Values estimated by a neural network (not first-principles results):

Formula; Symmetry; System; Theory; Remark; Result
Bi2Ba7KSbO3; P1; oxygen vacancy (V_O); an ML model of the study of a defect (r²SCAN+rVV10, against HSE06's band edges); further charges may be stable; defect's formation energy in mid-gap, under the growth that favours it 0.37 eV
TlScW2O8 (thallium scandium tungsten oxide); P2/c; lead substituting for thallium (Pb_Tl), in the growth that favours it most; ML-r²SCAN with HSE06 band edges; further charges may be stable; formation energy with Fermi level in mid gap -0.01 eV